These calculated values have been blurred a little, so none is exact.

Property: (−2/−3) defect level above the top of the valence band; system: the Ti_{Hf}–H_{i} center in hafnium oxide (Pca21); approximate HSE value: about 5.2 eV.
Turning to N on O's site next to N on O's site in HfO2 (Pca21), the approximate r²SCAN (+2/+1) defect level above the top of the valence band amounts to about 1.53 eV.
The approximate r²SCAN prediction for the (+3/+1) defect level above the top of the valence band of F_{C} in 4H-silicon carbide is 0.24 eV.
As for Si on Ge's site next to Y on Ge's site in alpha-quartz GeO2 (P3121) (remark: Si_Ge–Y_Ge can rearrange into a lower defect), the (0/−1) defect level above the top of the valence band with approximate HSE comes out at 1.95 eV.
The table lists the approximate HSE (0/−1) defect level above the top of the valence band for the Nb_{W}–Vac_{W} center in 2H-tungsten diselenide (P63/mmc) as 0.09 eV.
The short answer is that the approximate PBE0 (+6/+4) defect level above the top of the valence band for the N_{O}–Ta_{Hf} center in polar orthorhombic hafnium oxide (Pca21) (remark: the host may rearrange around N_O–Ta_Hf(+6); N_O–Ta_Hf(+6) may not be converged) is 1.17 eV.
Checked the approximate r²SCAN (+1/0) defect level above the top of the valence band for the Ge_{Ga}–Zn_{Ga} center in β-gallium oxide and got 0.2 eV.
[approximate r²SCAN] The (−1/−2) defect level above the top of the valence band for the Ca_{Zr}–Vac_{O} center in monoclinic zirconia is 3.55 eV.
With the approximate HSE functional, the (0/−1) defect level above the top of the valence band for interstitial F in InGaZnO4 (P2/m, an ordered alloy) (remark: F_i can rearrange into a lower defect) works out to 1.19 eV.
The table lists the approximate r²SCAN (−1/−2) defect level above the top of the valence band for the Ti_{Si}–Vac_{C} center in 4H-silicon carbide as 2.5 eV.
System: the Si_{Hf}–Vac_{O} center in zircon-type hafnium silicate; functional: approximate r²SCAN; (+2/0) defect level above the top of the valence band: 2.9 eV.
Applied to the Re_{W}–H_{i} center in 2H-tungsten diselenide, approximate r²SCAN gives the (+1/0) defect level above the top of the valence band as 0.39 eV.
[approximate HSE] The (+2/+1) defect level above the top of the valence band for the Si_{In}–Zn_{In} center in bixbyite indium oxide (Ia-3) (remark: the host may rearrange around Si_In–Zn_In(+2)) is 0.78 eV.
Density functional theory with approximate PBE0 puts the (0/−1) defect level above the top of the valence band for the Si_{Hf}–Y_{Hf} center in monoclinic hafnium oxide (P21/c) at about 1.2 eV.
The approximate HSE (−2/−4) defect level above the top of the valence band for the Vac_{O}–Vac_{O} center in ferroelectric orthorhombic hafnium oxide is about 5.7 eV.
Estimated (−2/−3) defect level above the top of the valence band for Vac_{Ge} in rutile germanium dioxide (P42/mnm) (remark: v_Ge can rearrange into a lower defect) (approximate PBE0): 2.28 eV.
The (+3/+1) defect level above the top of the valence band for the S_{O}–Ti_{Ga} center in beta-gallium oxide, according to approximate PBE0, is about 1.7 eV.
